Estimated by a model fitted to DFT

At the ML-HSE06 level, the B_Zr-Hf_Zr complex in monoclinic ZrO2 (remark: shallow levels aren't counted) shows a transition level above valence band (-2/-3) of 5.18 eV. According to estimated HSE06, a vacancy on the silicon site next to a cobalt interstitial in 4H-SiC (remark: shallow levels aren't counted) has a E(-1/-2) − E_VBM of 2.51 eV. At the ML-predicted HSE06 level, a complex of a P_Hf substitution and S replacing an O atom in monoclinic HfO2 (P21/c) (remark: shallow levels aren't counted) shows a transition level above valence band (+1/-1) of 4.22 eV.